Within ML-HSE06, ScAl13N14 in #143 is found to have a predicted energy band gap of 5.50 eV.
monolayer WSe2 on ZrSiTe was studied in ML-r²SCAN+rVV10, where its energy per unit area to separate the interface into unrelaxed slabs equals 0.28 J m-2.
Within ML-r²SCAN, Sc6Zn2N in #225 is found to have a shear modulus of elasticity of 56 GPa.
La(111) on AlN(10−10) (wurtzite structure) was studied in ML-r²SCAN+rVV10 with HSE06 band edges, where its Schottky barrier to the conduction band equals 2.48 eV.
Within ML-r²SCAN, quasi-harmonic to first order, DyTlZn21Ga28 in #148 is found to have an average linear CTE at 300 K (r2SCAN) of 20.4 ppm/K.
Sr2Li3HfBe2Sn4Pd in #107 was studied in ML-r²SCAN, where its plasma energy ħω_p equals 3.01 eV.
Within ML-r²SCAN, CsYTe4(001) in #125 is found to have an E_vac − E_VBM of 1.23 eV.
Within ML-HSE06, a substitutional sulfur impurity at the phosphorus site (SP) in GaP3N4 in #8 (remark: further charges may be stable) is found to have a trap level E_t − E_v (0/+) of 1.91 eV.